Surrogate-model predictions for known or invented materials (not calculations):

Calculations on a Cd electrode on amorphous ZrO2 with ML-DFT-r2SCAN (remark: a learned potential made the glass) yield an unrelaxed work of adhesion of 0.42 J/m2.